Learned estimates of DFT results for real and hypothetical materials.

ML-r2SCAN with HSE06's shift run on a-Sn₂₈.₂Al₆.₂O₆₅.₆ (remark: a learned potential made the glass; this method failed a lab check) finished: predicted Tauc gap = 2.4 eV
ML-r2SCAN with HSE06's shift run on amorphous Y67La23Fe10 oxide (remark: a learned potential made the glass; this method failed a lab check) finished: predicted Tauc gap = 4.5 eV
ML-r2SCAN with HSE06's shift run on a-Zn₃₉.₅Zr₇O₅₃.₅ (remark: a learned potential made the glass; this method failed a lab check) finished: predicted Tauc gap = 2.8 eV
ML-r2SCAN with HSE06's shift run on a-GeTeSe (atomic ratio Ge:Te:Se = 18:28:54) (remark: a learned potential made the glass; this method failed a lab check) finished: predicted Tauc gap = 1.2 eV
ML-r2SCAN with HSE06's shift run on a-GeSeS (atomic ratio Ge:Se:S = 20:53:27) (remark: a learned potential made the glass; this method failed a lab check) finished: predicted Tauc gap = 1.9 eV
ML-r2SCAN with HSE06's shift run on a-AsTeS (atomic ratio As:Te:S = 4:73:23) (remark: a learned potential made the glass; this method failed a lab check) finished: predicted Tauc gap = 0.6 eV
ML-r2SCAN with HSE06's shift run on a-Si₃₄B₃.₄O₄₂N₂₀.₇ (remark: a learned potential made the glass; this method failed a lab check) finished: predicted Tauc gap = 5.4 eV
ML-r2SCAN with HSE06's shift run on amorphous Zn77B16Al7 oxynitride with 10% N (remark: a learned potential made the glass; this method failed a lab check) finished: predicted Tauc gap = 2.7 eV
ML-r2SCAN with HSE06's shift run on a-Ta₂₄.₁Si₃.₃Al₂.₄O₇₀.₃ (remark: a learned potential made the glass; this method failed a lab check) finished: predicted Tauc gap = 4.8 eV
ML-r2SCAN with HSE06's shift run on a-WGeS (atomic ratio W:Ge:S = 47:26:27) (remark: a learned potential made the glass; this method failed a lab check) finished: predicted Tauc gap = 2.2 eV
ML-r2SCAN with HSE06's shift run on a-Si₁₈.₆B₁₅.₈Ca₅.₁O₄₈.₉N₁₁.₅ (remark: a learned potential made the glass; this method failed a lab check) finished: predicted Tauc gap = 5.8 eV
ML-r2SCAN with HSE06's shift run on a-Hf₁₆.₁Sc₁₄.₅Al₉.₇O₄₂.₄N₁₇.₃ (remark: a learned potential made the glass; this method failed a lab check) finished: predicted Tauc gap = 3.8 eV
ML-r2SCAN with HSE06's shift run on a-Zr₂₁Ta₉.₅Ga₇.₆O₃₀.₉N₃₀.₉ (remark: a learned potential made the glass; this method failed a lab check) finished: predicted Tauc gap = 3.1 eV
ML-r2SCAN with HSE06's shift run on amorphous Y57Zr30Ta13 oxide (remark: a learned potential made the glass; this method failed a lab check) finished: predicted Tauc gap = 5.1 eV
ML-r2SCAN with HSE06's shift run on a-Ge₁₇W₇.₄Si₆.₅O₆₉.₁ (remark: a learned potential made the glass; this method failed a lab check) finished: predicted Tauc gap = 4.6 eV
ML-r2SCAN with HSE06's shift run on a-Si₁₉.₇K₁₈.₃Na₈.₉O₅₃.₁ (remark: a learned potential made the glass; this method failed a lab check) finished: predicted Tauc gap = 5.1 eV